Machine-learning estimates, not calculations

film of Ag(001) on CeO<sub>2</sub>(111)
functional: estimated r2SCAN+rVV10
remark: this method failed a lab check: a work of adhesion's change between two substrates
work of separation: 0.93 J m-2

I4/m Nb5Te4(100) on Pn-3m Cu2O(110)
functional: estimated r2SCAN+rVV10
remark: this method failed a lab check: work of separation
work of separation: 0.78 J m-2

Fm-3m Ag(100) on R-3m PtCoO2(0001)
functional: estimated r2SCAN+rVV10
work of separation: 3.74 J m-2

P-4m2 InGaSb2(001) [zincblende (100)] on Pmn21 Cu3AsS4(110)
functional: estimated r2SCAN+rVV10
work of separation: 0.63 J m-2

cubic SrF<sub>2</sub>(110) with an orthorhombic Cu<sub>2</sub>GeTe<sub>3</sub>(010) overlayer
functional: estimated r2SCAN+rVV10
remark: this method failed a lab check: work of separation
work of separation: 0.43 J m-2

P6422 TaSi2(10-10) on Pa-3 PdSb2(110)
functional: estimated r2SCAN+rVV10
work of separation: 2.59 J m-2

Pm-3m SrTl(100) on Fm-3m ThN(100)
functional: estimated r2SCAN+rVV10
work of separation: 1.39 J m-2

tetragonal SnF<sub>4</sub>(001) with a cotunnite-type BaH<sub>2</sub>(001) overlayer
functional: estimated r2SCAN+rVV10
work of separation: 0.87 J m-2